Note: every value here is a machine-learned estimate of the named method's result; none was calculated or measured. Some random noise has been added.

According to ML-predicted HSE06 hybrid DFT, the capture energy (drop in energy on adding one neutral interstitial to the neutral cluster) for a vacancy decorated with four S on adjacent substitutional sites in germanium after capturing the W_i defect equals about 2.5 eV.
ML-predicted HSE06 hybrid DFT binding energy (positive if they attract) (between neutral defects) for interstitial Fe next to interstitial Ti in diamond cubic Si (Fd-3m): 1.3 eV.
Using ML-predicted HSE06 hybrid DFT, we find that the pairing energy (neutral defects, energy released on pairing) for Al substituting for Si neighboring Se substituting for Ge in zinc blende Si₀.₅Ge₀.₅ (long-range-ordered alloy) is 2.2 eV.
Going by ML-predicted HSE06 hybrid DFT, the interstitial trapping energy for an interstitial Sc atom added to the vacancy-centred Sn3V cluster in diamond cubic Si (Fd-3m) (remark: all defects neutral) should be about 1.9 eV.
With exchange and correlation described by ML-predicted HSE06 hybrid DFT, the interstitial-to-cluster binding energy for the Al interstitial added to a complex of one vacancy and three Ga on adjoining lattice sites in diamond cubic Si (Fd-3m) (remark: all defects neutral) is 3.93 eV.
